{"formula": "Ag3AuCd2", "sg": "P4/mmm", "xc": "ML-r2SCAN", "spin-orbit-corrected formation energy per atom [eV atom⁻¹]": -0.1}